Every entry in this file is a machine-learned estimate of what the listed functional would return, not a calculated or measured result. Some random noise has been added.

The entry for bixbyite Sc2O3 with a single Ag interstitial sitting right next to substitutional Te on the O site records the estimated HSE06 defect binding energy (pair and separate parts all uncharged, positive means bound) as 0.56 eV.
According to estimated r2SCAN, the best-site segregation energy (interface minus semiconductor interior) for S occupying one Si site at the interface that Si(110) forms with Pt (remark: an idealized interface) equals -2.4 eV.
Estimated interstitial-to-cluster binding energy for silicon containing Ag at an interstitial site attached to a monovacancy with four Ga substituted in its first shell (remark: all defects neutral) (estimated HSE06): 3.1 eV.
For a system consisting of a defect pair in Si (Fd-3m) with one N atom in an interstitial position next to Mo on a host lattice site, the estimated HSE06 binding energy (neutral pair relative to its separate neutral parts, positive if bound) is 2.5 eV.
